Surrogate-model predictions

Compound; Space group; Case; Theory; Remark; Result
monoclinic hafnium dioxide; -; interstitial chromium atom paired with zirconium replacing hafnium; ML-predicted HSE06; shallow levels aren't counted; (2+/1+) defect level above the top of the valence band 2.78 eV
α-aluminium oxide; -; sodium replacing aluminum paired with nitrogen replacing oxygen; surrogate HSE06; -; E_bind for (N(O)–Na(Al)) (q = -1) from N(O) (q = 0) + Na(Al) (q = -1) (positive = bound) 1.36 eV
4H-SiC; P63mc; I on Si's site next to Mg on Si's site; ML-estimated HSE06; -; E_bind for (I(Si)–Mg(Si)) (q = 0) from I(Si) (q = +2) + Mg(Si) (q = -2) (positive = bound) 1.93 eV